Estimated by a model fitted to DFT

Task: estimate the estimated HSE06 result for the C–W complex (C_O–W_Hf) in ferroelectric orthorhombic hafnium(IV) oxide.
Answer: pairing energy for (C_O-W_Hf)′′ formed from C_O′′ + W_Hf^× (positive = bound) 0.78 eV

Q: What does ML-predicted HSE06 give for the F–N complex (F_i–N_i) in 4H-carborundum?
A: The pairing energy for p-type limit, EF = Ev (positive = bound) is 1.58 eV.

Q: What does ML-estimated HSE06 give for the Be–Cl complex (Be_Ga–Cl_N) in alpha-gallium mononitride?
A: The pairing energy for n-type limit, EF = Ec (positive = bound) is 1.69 eV.

Task: estimate the estimated HSE06 result for the Au–Co complex (Au_Si–Co_i) in diamond cubic elemental silicon.
Answer: pairing energy for (Au_Si-Co_i)′ formed from Au_Si′ + Co_i^× (positive = bound) 1.36 eV

Q: What does estimated HSE06 give for interstitial Cr next to interstitial Mn in β-Ga2O3 in C2/m?
A: The pairing energy for (Cr_i-Mn_i)^• formed from Cr_i^• + Mn_i^× (positive = bound) is 0.66 eV.